Surrogate-model predictions

P-62m TaN(10-11) on Fm-3m Cs2SnCl6(100) / surrogate r²SCAN+rVV10 (remark: this method failed a lab check: work of separation) / work of separation: 0.4 J m-2